# Approximate values from a learned model for materials that may not exist (not simulated directly)

When Rb2NaScP2 (Ibam) is calculated with ML-r²SCAN+rVV10 (remark: without LO-TO splitting), the highest phonon wavenumber at q = 0 (without LO–TO splitting) is 336 cm-1. We ran ML-DFT-r2SCAN on La3Y9O8F20 (P-4m2) (remark: without LO-TO splitting) and found that its highest phonon wavenumber at q = 0 (without LO–TO splitting) is 575 cm-1.